These calculated values have been blurred a little, so none is exact

[approximate HSE06] monoclinic HfO2 (P21/c), Sc on Hf's site next to Ti on Hf's site: pairing energy ((Sc_Hf-Ti_Hf)^{-2} from Sc_Hf^{-1} + Ti_Hf^{-1}, energy cost of separating the pair) = -0.53 eV